Machine-learning estimates, not calculations

α2-Ti3Al(10-10)/chalcopyrite CuAlTe2(110) junction; surrogate r2SCAN+rVV10 (remark: this method failed a lab check: work of separation); W_sep 2.2 J m-2
α-V2C(010)/α-Ga(001) junction; surrogate r2SCAN+rVV10; W_sep 3.3 J m-2
bcc K(111)/trigonal PtSe2(0001) junction; surrogate r2SCAN+rVV10; W_sep 0.9 J m-2
rhombohedral GeSb2Te4(0001)/cubic ZnS(111)B junction; surrogate r2SCAN+rVV10; W_sep 0.4 J m-2
P4/nmm ZrS(001) on P42/mnm IrO2(110); surrogate r2SCAN+rVV10; W_sep 2.4 J m-2
cubic NiAl(111)/SiO2(001) [I-42d] junction; surrogate r2SCAN+rVV10 (remark: this method failed a lab check: work of separation); W_sep 2.2 J m-2
tetragonal Y2BiO2(101)/monoclinic TaSe3(001) junction; surrogate r2SCAN+rVV10; W_sep 1 J m-2
orthorhombic Ag3Sn(100)/rhombohedral Ga3PO7(11-20) junction; surrogate r2SCAN+rVV10 (remark: this method failed a lab check: work of separation); W_sep 1.6 J m-2
tetragonal SnO2(110)/cubic SiGe(110) junction; surrogate r2SCAN+rVV10; W_sep 2.2 J m-2
WSi2(001) (molybdenum disilicide type)/Pd(001) interface; surrogate r2SCAN+rVV10 (remark: this method has passed no lab check, and failed one on pairs that react); W_sep 4.8 J m-2
P-31m Ta2N(10-10) on Pnma Sn2S3(001); surrogate r2SCAN+rVV10 (remark: this method failed a lab check: work of separation); W_sep 2.6 J m-2
TiSi2(010) [Fddd]/cubic MgAg(100) junction; surrogate r2SCAN+rVV10; W_sep 2 J m-2
Cmcm ZrGe2(021) on I-42d CuInS2(110); surrogate r2SCAN+rVV10 (remark: this method failed a lab check: work of separation); W_sep 0.9 J m-2
tetragonal CrO2(110)/cubic V3Sn(110) junction; surrogate r2SCAN+rVV10; W_sep 4.9 J m-2
cubic VN(100)/double perovskite Ca3WO6(001) junction; surrogate r2SCAN+rVV10 (remark: this method failed a lab check: work of separation); W_sep 1.4 J m-2
antiperovskite Ti3InN(111)/fcc Ni(100) junction; surrogate r2SCAN+rVV10; W_sep 4.8 J m-2